Estimated by a model fitted to DFT

surrogate r2SCAN run on TaN [P-6m2], Br_Ta–V_Ta pair, WC-type finished: hopping barrier for long-range diffusion = 3.4 eV
estimated r2SCAN run on SiC [P63mc], Ta migration by the interstitial mechanism, 4H, charge +4 finished: diffusion barrier = 1.87 eV
ML-estimated r2SCAN run on GaAs, F_As bound to a nearest-neighbour As vacancy in charge state -1, zinc-blende finished: migration barrier = 2.32 eV
ML-predicted HSE06 run on θ-Al2O3, -2 state of W_Al with a neighbouring V_Al finished: migration enthalpy = 2.99 eV
surrogate HSE06 run on Y3Al5O12, +2 state of Zr on interstitial sites, garnet finished: activation energy for migration = 1.34 eV
ML-predicted r2SCAN run on β-Ga2O3, diffusing Ag interstitials, q = +2 finished: migration barrier = 0.32 eV
ML-HSE06 run on C [Fd-3m], nickel migration by the vacancy mechanism, diamond-cubic, on C's site, paired with a vacancy of C, charge -2 finished: hopping barrier for long-range diffusion = 7.21 eV
ML-estimated r2SCAN run on WSe2 [P63/mmc], interstitial Mo with charge +2, bulk 2H finished: migration enthalpy = 1.41 eV
ML-predicted HSE06 run on zircon, ZrSiO4, interstitial Fe, q = +1 finished: hopping barrier for long-range diffusion = 0.41 eV
ML-r2SCAN run on Si3N4 [P63/m], S migration by the interstitial mechanism, β-phase, charge +2 finished: long-range migration barrier = 0.72 eV
ML-r2SCAN run on InP [F-43m], C_P–V_P complex carrying total charge 0, zinc-blende finished: migration barrier = 2.21 eV
ML-HSE06 run on CdTe, C_Te with a neighbouring V_Te, q = 0, zinc-blende finished: migration energy = 1.81 eV